Predictions of a model fitted to DFT for known or invented materials (not calculations).

When melt-quenched amorphous Si₀.₅₇Ta₀.₃₅Y₀.₀₈O₁.₁₁₂N₀.₆₈₂ is calculated with ML-r2SCAN+rVV10 (remark: a learned potential made the glass), the formation energy per atom (E_form) is -2.3 eV/atom.
When melt-quenched amorphous (HfO₂)₀.₇₂(Ta₂O₅)₀.₂₂(WO₃)₀.₀₆₁ is calculated with ML-r2SCAN with HSE06's shift (remark: a learned potential made the glass; this method failed a lab check), the estimated E_Tauc is 4.6 eV.
When a-SiO₂ covered by IrW is calculated with ML-r²SCAN (remark: a learned potential made the glass), the ideal work of separation with unrelaxed surfaces is 1.2 J/m².
When Er₄Sc₈Fe₆Au in P4̄3m is calculated with ML-r²SCAN, the plasma frequency ωp is 1.8 eV.
When TaV2 on AlN(10-10) is calculated with ML-r2SCAN with HSE06 band edges (remark: this method failed a lab check), the n-SBH is 2.5 eV.
We ran ML-PBEsol on BaZn₃S₄ in P2 and found that its K0 is 55 GPa.
When melt-quenched amorphous (PbO)₀.₄₄(ZrO₂)₀.₃₄(TiO₂)₀.₂₂ is calculated with ML-r2SCAN+rVV10 (remark: a learned potential made the glass), the elastic modulus is 61 GPa.
When Al₄HfO₈ in C2/m is calculated with ML-r²SCAN, the shear modulus is 92 GPa.